Calculated results with some random noise added

Q: What does approximate HSE06 give for C on O's site next to Sr on Hf's site in HfO2 (Pca21)?
A: The (0/−) CTL above the VBM is 3.69 eV.

Task: estimate the approximate HSE06 result for the (C(O)–Si(Al)) defect complex in corundum (aluminum oxide).
Answer: E_bind (C(O)²⁻ + Si(Al)⁻ ⇌ (C(O)–Si(Al))³⁻, > 0 is attractive) 1.51 eV